Estimated by a model fitted to DFT

W5Si3(100) on top of ZrH2(112)
functional: ML-r2SCAN+rVV10
ideal work of separation (W_sep): 2.4 J m⁻²

Ta2Ni(110) on top of cubic CuI(100)
functional: ML-r2SCAN+rVV10
remark: this method failed a lab check: work of separation
ideal work of separation (W_sep): 2.1 J m⁻²

CoSi2(110) on top of TiH2(112)
functional: ML-r2SCAN+rVV10
ideal work of separation (W_sep): 2.5 J m⁻²

Ti3SiC2(0001) on top of Co2MnSi(111)
functional: ML-r2SCAN+rVV10
ideal work of separation (W_sep): 5 J m⁻²

Bi(0001) on top of P(010)
functional: ML-r2SCAN+rVV10
remark: this method failed a lab check: work of separation
ideal work of separation (W_sep): 0.3 J m⁻²

V3B2(110) on top of TaN(10-11) (P-6m2)
functional: ML-r2SCAN+rVV10
ideal work of separation (W_sep): 5.8 J m⁻²

NdGa2(0001) on top of MoSi2(101)
functional: ML-r2SCAN+rVV10
ideal work of separation (W_sep): 3 J m⁻²

LiPd(10-10) on top of RuO2(101)
functional: ML-r2SCAN+rVV10
ideal work of separation (W_sep): 2.3 J m⁻²

AgAlTe2(110) on top of BaHBr(001)
functional: ML-r2SCAN+rVV10
ideal work of separation (W_sep): 0.3 J m⁻²

Bi(0001) on TiAl-ended Ti3AlN(001) (antiperovskite structure)
functional: ML-r2SCAN+rVV10
remark: this method has passed no lab check, and failed one on pairs that react
separation work: 1.1 J m⁻²

Cu(110) on top of GdTaO4(001)
functional: ML-r2SCAN+rVV10
remark: this method failed a lab check: work of separation
ideal work of separation (W_sep): 1.1 J m⁻²

TiC(100) on top of ZnRh2O4(100)
functional: ML-r2SCAN+rVV10
remark: this method failed a lab check: work of separation
ideal work of separation (W_sep): 2.5 J m⁻²

Pbam Ru5Si3(110) on Immm Rb2PtS2(011)
functional: ML-r2SCAN+rVV10
remark: this method failed a lab check: work of separation
ideal work of separation (W_sep): 0.9 J m⁻²

Co2MnAl(111) on top of Ru5Si3(010)
functional: ML-r2SCAN+rVV10
ideal work of separation (W_sep): 4.8 J m⁻²

Tb(0001) on top of YH2(110)
functional: ML-r2SCAN+rVV10
ideal work of separation (W_sep): 2.1 J m⁻²

TiAlN2(001) [rock salt (100)] on top of Ti2N(110)
functional: ML-r2SCAN+rVV10
ideal work of separation (W_sep): 3.6 J m⁻²

Pt(100) on top of Cu(111)
functional: ML-r2SCAN+rVV10
ideal work of separation (W_sep): 4.1 J m⁻²

LuIr2(100) on top of trigonal La2O3(01-11)
functional: ML-r2SCAN+rVV10
remark: this method failed a lab check: work of separation
ideal work of separation (W_sep): 1.5 J m⁻²

I4/mcm CuAl2(110) on I-42m Ag2BaGeS4(110)
functional: ML-r2SCAN+rVV10
remark: this method failed a lab check: work of separation
ideal work of separation (W_sep): 1.3 J m⁻²

LiZnN(110) on top of ScAlN2(110) [wurtzite (10-10)]
functional: ML-r2SCAN+rVV10
ideal work of separation (W_sep): 2.4 J m⁻²

SrHg(100) on top of Na(100)
functional: ML-r2SCAN+rVV10
ideal work of separation (W_sep): 0.9 J m⁻²

Pm-3m SrMg(110) on Fm-3m Au(110)
functional: ML-r2SCAN+rVV10
ideal work of separation (W_sep): 2.8 J m⁻²

V3Sb(100) on top of Co2B(110)
functional: ML-r2SCAN+rVV10
ideal work of separation (W_sep): 4.9 J m⁻²

Hf2S(10-12) on top of Ni3B(001)
functional: ML-r2SCAN+rVV10
ideal work of separation (W_sep): 4.5 J m⁻²